Surrogate-model predictions for real and hypothetical materials (not first-principles results).

amorphous Si₀.₈₅Mg₀.₁₃Y₀.₀₂O₁.₈₆
functional: an ML model of a learned potential
density: 2.31 g/cm³

amorphous Si49Sr29Ga14Ti8 oxide
functional: an ML model of a learned potential
density: 3.30 g/cm³

amorphous Al₀.₅₁Mg₀.₃₇Ti₀.₁₂O₁.₃₇₅
functional: an ML model of a learned potential
density: 3.05 g/cm³

amorphous As₀.₂₁Te₀.₄S₀.₃₉
functional: an ML model of a learned potential
density: 4.32 g/cm³

amorphous Si₀.₇₃Mg₀.₂₇O₁.₇₃
functional: an ML model of a learned potential
density: 2.36 g/cm³

amorphous Si44La29Ta27 oxide
functional: an ML model of a learned potential
density: 5.05 g/cm³

amorphous Ga₀.₄₁Ge₀.₂₉Si₀.₀₈As₀.₂₂
functional: an ML model of a learned potential
density: 4.76 g/cm³

amorphous GaTiAlOxNy (Ga:Ti:Al = 76:17:7, O:N = 89:11)
functional: an ML model of a learned potential
density: 4.29 g/cm³

amorphous MgGeCaOxNy (Mg:Ge:Ca = 51:25:24, O:N = 74:26)
functional: an ML model of a learned potential
density: 3.38 g/cm³

amorphous Si49Re41Y10 oxide
functional: an ML model of a learned potential
density: 3.55 g/cm³

amorphous As₀.₄Te₀.₀₈S₀.₅₂
functional: an ML model of a learned potential
density: 3.36 g/cm³

amorphous Si12Sb7Te81
functional: an ML model of a learned potential
density: 5.33 g/cm³

amorphous Ge31As12Te57
functional: an ML model of a learned potential
density: 5.25 g/cm³

amorphous Si₀.₈₄Al₀.₁₆O₁.₉₂
functional: an ML model of a learned potential
density: 2.24 g/cm³

amorphous Ge₀.₁As₀.₀₇Se₀.₃₈S₀.₄₅
functional: an ML model of a learned potential
density: 3.11 g/cm³

amorphous SiTaOxNy (Si:Ta = 79:21, O:N = 87:13)
functional: an ML model of a learned potential
density: 3.41 g/cm³